Values estimated by a neural network for known or invented materials (not simulated directly):

At the ML-HSE06+D3 level, ReW5NbS22 (P1) shows an estimated band gap of 1.83 eV.
At the ML-HSE06 level, Ca4O2F6 (Cmmm) shows an estimated band gap of 5.46 eV.
According to ML-HSE06, BeCd4Te5 (I-4m2) has an estimated band gap of 1.83 eV.
At the ML-HSE06 level, In2HgTe3 (P3m1) shows an estimated band gap of 0.29 eV.
At the ML-G0W0 with spin-orbit coupling level, Ga7YGd24O48 (Cm) shows an estimated band gap of 5.61 eV.
At the ML-HSE06 level, KRb4Ag2H9 (P-3m1) shows an estimated band gap of 2.43 eV.
At the ML-HSE06+D3 level, SnAl2Se4 (R-3m) shows an estimated band gap of 1.10 eV.
At the ML-HSE06 level, Cd5MgSe2S4 (P3m1) shows an estimated band gap of 1.92 eV.
According to ML-HSE06, InAsSe2S2 (P222) has an estimated band gap of 2.30 eV.
According to ML-HSE06, Ag11Rb12Br2Cl32 (P-3) has an estimated band gap of 0.00 eV.
At the ML-HSE06 level, Rb2KSeI2Cl6 (P1) shows an estimated band gap of 1.74 eV.
According to ML-HSE06, MnMgNa2O4 (P2/m) has an estimated band gap of 3.20 eV.